# Neural-network predictions for possibly hypothetical materials (not simulated directly)

crystal & space group & system & functional & formation enthalpy [eV] \\
\hline
CuSnAsRh & R3m, rhombohedral & V_{Sn} (q = 0) center, Sn-rich conditions & ML-r2SCAN+rVV10 & 1.5 \\
Dy4PdGa12 & Im-3m, cubic & V_{Dy} (q = 0) center, Dy-rich conditions & ML-r2SCAN & 3.3 \\
Sc2GaN3 & C2/m, monoclinic & V_{N} (q = 0) center, N-rich conditions & ML-r2SCAN & 2.9 \\
Pd2S & P21212, orthorhombic & V_{S} (q = 0) center, S-rich conditions & ML-r2SCAN+rVV10 & 2.3 \\
Co2WGe & Fm-3m, cubic & V_{Co} (q = 0) center, Co-rich conditions & ML-r2SCAN & 0.1 \\
Tb4CoAg & F-43m & neutral Tb vacancy, Tb-rich & ML-r2SCAN & 1.8 \\
CdGa2Te4 & I-4, tetragonal & V_{Te} (q = 0) center, Te-rich conditions & ML-r2SCAN & 2.3 \\
YPtSn & Pnma, orthorhombic & V_{Y} (q = 0) center, Y-rich conditions & ML-r2SCAN & 3.6 \\
K2HgSnTe4 & I-42m & neutral Te vacancy, Te-rich & ML-r2SCAN+rVV10 & 1.3 \\
Zr6MnN2 & P-62m & neutral N vacancy, N-rich & ML-r2SCAN & 4.2 \\
NaBaAlO3 & C2/c & neutral O vacancy, O-rich & ML-r2SCAN & 6.4 \\
ordered Hg0.125Zn0.875Te & F-43m, cubic & V_{Zn} (q = 0) center, Zn-rich conditions & ML-r2SCAN+rVV10 & 2.2 \\